Estimated by a model fitted to DFT

ML-r²SCAN+rVV10 gives Ibam Ti6Ge5(010) on Pbca PdS2(001) (remark: this method failed a lab check: work of separation) a work of separation of 2.1 J/m².

ML-r²SCAN+rVV10 gives P213 PdGa(110) on Fm-3m SrPo(100) (remark: this method failed a lab check: work of separation) a work of separation of 1.1 J/m².

ML-r²SCAN+rVV10 predicts that tetragonal NbAs(001) on orthorhombic IrSi(011) has a work of separation of 4.5 J/m².

ML-r²SCAN+rVV10 predicts that cubic Cu3Au(111) on A15 Cr3Si(100) has a work of separation of 3.4 J/m².

ML-r²SCAN+rVV10 gives monoclinic TaSb2(10-1) on monoclinic MoO2(010) a work of separation of 0.7 J/m².

ML-r²SCAN+rVV10 predicts that P-31m PbSb2O6(10-12) on Pbca PdS2(001) has a work of separation of 0.4 J/m².

ML-r²SCAN+rVV10 predicts that chalcopyrite CuInTe2(110) on antifluorite Mg2Si(110) has a work of separation of 1.4 J/m².

ML-r²SCAN+rVV10 gives Pm-3m BaSnO3(100) on P4/nmm BiOI(001) a work of separation of 0.4 J/m².

ML-r²SCAN+rVV10 gives rhombohedral Zr3O(10-11) on cubic LiBr(100) (remark: this method failed a lab check: work of separation) a work of separation of 0.7 J/m².

ML-r²SCAN+rVV10 predicts that tetragonal RbN3(001) on h-YInO3(10-10) has a work of separation of 0.7 J/m².

ML-r²SCAN+rVV10 predicts that CsCl-type NdCd(100) on chalcopyrite AgGaTe2(101) (remark: this method failed a lab check: work of separation) has a work of separation of 2.2 J/m².

ML-r²SCAN+rVV10 predicts that tetragonal Mo5Ge3(110) on fcc Pt(110) has a work of separation of 4.5 J/m².